La10Dy5CoTe2O22 (P-3, no. 147) by ML-HSE06 (remark: 4f levels left out) -> predicted energy band gap 2.78 eV
PrNd4Te3Pb (Cmmm) by ML-r2SCAN -> bulk modulus B0 59 GPa
MgTa2TeSe3 (R3m, no. 160), for T = 300 K by ML-r2SCAN -> lattice thermal conductivity κl in the absence of isotopic disorder 7.4 W m⁻¹ K⁻¹
In0.0625Al0.9375As0.4375P0.5625/GaAs0.8125P0.1875 grown on AlAs(001) by ML-HSE06 + SOC (remark: this method failed a lab check) -> conduction band offset ΔEc (positive if lower in the first layer) 0.17 eV
KMgRhCl6 (P312, no. 149) by ML-r2SCAN+rVV10 and HSE06 -> static dielectric constant 4.78
Co(0001)/MoSi-terminated Mo5Si3(110) interface by ML-r2SCAN+rVV10 (remark: this method failed a lab check) -> work of separation 4.37 J/m^2
LiCuUTe3 (P21/m, no. 11) by ML-r2SCAN+rVV10 -> bulk modulus B0 32.8 GPa
glassy germanium-silicon-tellurium-selenium (8 at.% Ge, 22 at.% Si, 3 at.% Te and 67 at.% Se) by ML-r2SCAN+rVV10 (remark: a learned potential made the glass) -> Young's modulus E 12.3 GPa
K2Fe2Ni2BP2O13 (Pbam, no. 55) by ML-HSE06 -> high-frequency dielectric constant 3.40
Zr2MnRh3 (P4/mmm) by ML-r2SCAN -> formation enthalpy -0.77 eV per atom
Pt3Ga on an amorphous Al2O3 substrate by ML-r2SCAN (remark: a learned potential made the glass; this method failed a lab check) -> effective work function 5.01 eV
InP0.5Sb0.5/In0.5625Ga0.4375Sb grown on InP(001) by ML-HSE06 + SOC (remark: this method failed a lab check) -> valence band offset ΔEv (positive if lower in the second layer) -0.54 eV
BaTeS2 (Imm2), (130) surface by ML-r2SCAN+rVV10 -> ionisation energy 4.68 eV
BaAgP3O9 (P212121) by ML-r2SCAN -> formation enthalpy -2.39 eV per atom
Sm2Lu3Pa5O20 (I-42m, no. 121) by ML-r2SCAN -> shear modulus μ 82 GPa
CdMg4Te4Se (Imm2, no. 44), substitutional I impurity at the Te site by ML-HSE06 (remark: further charges may be stable) -> transition level ε(0/-) measured from the VBM 2.76 eV
TiN(001)/Sc2Si2O7(111) interface by ML-r2SCAN+rVV10 with HSE06 band edges -> ΦBn 1.38 eV
Cu4Au5Al (P4/mmm, no. 123) by ML-r2SCAN -> formation enthalpy -0.11 eV per atom
Ba6Nb2O11 (P1) by ML-HSE06 -> high-frequency dielectric constant 3.80
MgGePoO5 (C2/c, no. 15) by ML-r2SCAN -> r2SCAN electronic dielectric constant 4.40
In2GaAlS4 (I-4, no. 82) by ML-r2SCAN+rVV10 -> predicted energy band gap 1.67 eV
ZnTaO3F (P-1, no. 2), substitutional S impurity at the F site by ML-r2SCAN with HSE06 band edges (remark: further charges may be stable) -> transition level ε(0/-) measured from the VBM 2.74 eV
Rb5IrO6 (C2/m) by ML-r2SCAN+U -> unscreened plasma frequency 0.58 eV
Hf2AlP (P63/mmc, no. 194) by ML-PBEsol + SOC -> ρ(300 K) 24.5 micro-ohm cm